Estimates from a network trained on simulations

ML-r2SCAN+rVV10 with HSE06 band edges run on monolayer MoS2 on Co(0001) (remark: this method failed a lab check) finished: electron barrier height = 0.68 eV
ML-r2SCAN+rVV10 with HSE06 band edges run on ML Bi₂Se₃ supported on Pb(110) (remark: this method failed a lab check) finished: electron barrier height = -0.84 eV
ML-r2SCAN+rVV10 with HSE06 band edges run on ML Sb₂Te₃ supported on Cd(0001) (remark: this method failed a lab check) finished: electron barrier height = -0.31 eV
ML-r2SCAN+rVV10 with HSE06 band edges run on ML ZrNCl supported on TaSe₂ (remark: this method failed a lab check) finished: electron barrier height = 0.99 eV
ML-r2SCAN+rVV10 with HSE06 band edges run on ML HfSe₂ supported on TiN(100) (remark: this method failed a lab check) finished: electron barrier height = 0.14 eV
ML-r2SCAN+rVV10 with HSE06 band edges run on monolayer GaTe on CoSi2(111) (remark: this method failed a lab check) finished: electron barrier height = 1.27 eV
ML-r2SCAN+rVV10 with HSE06 band edges run on monolayer α-In2Se3 (octahedral In down) on TiN(110) (remark: this method failed a lab check) finished: electron barrier height = -0.15 eV
ML-r2SCAN+rVV10 with HSE06 band edges run on monolayer WSSe (Se side down) on Rh(111) (remark: this method failed a lab check) finished: electron barrier height = 1.14 eV
ML-r2SCAN+rVV10 with HSE06 band edges run on monolayer SnSe2 on PtTe2 (remark: this method failed a lab check) finished: electron barrier height = 0.15 eV
ML-r2SCAN+rVV10 with HSE06 band edges run on ML Bi₂Te₃ supported on Pd(100) (remark: this method failed a lab check) finished: electron barrier height = -0.38 eV
ML-r2SCAN+rVV10 with HSE06 band edges run on ML arsenene supported on Pb(111) (remark: this method failed a lab check) finished: electron barrier height = 0.59 eV
ML-r2SCAN+rVV10 with HSE06 band edges run on monolayer BiOI on HfTe2 (remark: this method failed a lab check) finished: electron barrier height = 0.05 eV
ML-r2SCAN+rVV10 with HSE06 band edges run on ML WSe₂ supported on PtTe (remark: this method failed a lab check) finished: electron barrier height = 1.25 eV
ML-r2SCAN+rVV10 with HSE06 band edges run on ML BiOCl supported on Ru(0001) (remark: this method failed a lab check) finished: electron barrier height = -0.30 eV
ML-r2SCAN+rVV10 with HSE06 band edges run on ML GaSe supported on MoSi₂(110) (remark: this method failed a lab check) finished: electron barrier height = 0.62 eV
ML-r2SCAN+rVV10 with HSE06 band edges run on ML MoSSe (Se side down) supported on Rh(100) (remark: this method failed a lab check) finished: electron barrier height = 1.04 eV